# Machine-learning estimates for known or invented materials (not simulated directly)

formula, symmetry, case, functional, remark, result
orthorhombic ScAlN2(010) [wurtzite (10-10)]/trigonal Se(10-10) heterostructure, -, -, ML-r²SCAN+rVV10 with HSE06 band edges, -, valence offset (film less substrate) -1.15 eV
KAs4O6I, Pna2_1, -, ML-r²SCAN+rVV10, without LO-TO splitting, highest zone-center phonon frequency 825 cm⁻¹
InGaP2(001) covered by HfOs, -, -, ML-DFT-r2SCAN, -, interface energy 0.63 J/m²
Ca2CuN2, Cmmm, -, "ML-r²SCAN, quasi-harmonic to first order", -, mean linear thermal expansion at 300 K by r2SCAN 12.4 10⁻⁶/K
Lu3Fe/a-SiO2 gate stack, -, -, ML-DFT-r2SCAN, a learned potential made the glass, unrelaxed work of separation 2.96 J/m²
Zn15Te2Ni15As32, P-4, -, ML-DFT-HSE06, -, predicted band gap 0.00 eV
Mg3MnGa2Se7, P-4, point defect Li_Mg, ML-r²SCAN+rVV10 with HSE06 band edges, further charges may be stable, transition level above valence band (0/-1) 0.83 eV
SrGa3Ge, I4mm, -, ML-DFT-r2SCAN, -, plasma energy in r2SCAN 5.37 eV
a-SiO2/a-HfO2 heterostructure with a ternary oxide interlayer of 50 cation% W and 50 cation% Zr, -, -, ML-DFT-r2SCAN, a learned potential made the glass; this method failed a lab check; the HfO2 is largely crystalline, threshold shift -0.150 V
BAs(001) covered by Ti3Rh5, -, -, ML-r²SCAN with HSE06 band edges, this method failed a lab check, electron barrier 1.32 eV
Zn8SiP12N24O4, I-43m, -, ML-r²SCAN and HSE06, -, electronic permittivity 3.81
Ti10Mn8V2Ir3W, P4/mmm, (212) surface, ML-r²SCAN+rVV10, -, work function 3.97 eV